Machine-learning estimates, not calculations

- β-Ga2O3, Zr at a site normally held by Ga in the first coordination shell of the Cd_Ga substitutional defect: ML-predicted HSE06 binding energy (positive if they attract) (Fermi level at the conduction band's bottom) 0.54 eV
- zinc-blende GaAs, substitutional oxygen on the arsenic sublattice paired with phosphorus in place of one arsenic atom: estimated HSE06 energy gain upon O_As(-1) + P_As(0) → O_As–P_As(-1) 0.26 eV
- α-Al2O3, As on the O sublattice adjacent to the Ga_Al substitutional defect: ML-predicted HSE06 stabilization energy of the pair in As_O(-1) + Ga_Al(0) → As_O–Ga_Al(-1) 0.47 eV
- wurtzite ZnO (P63mc), nearest-neighbour configuration of one N atom in an interstitial position and Nb substituting for Zn: ML-HSE06 pair binding energy at total charge +1 1.98 eV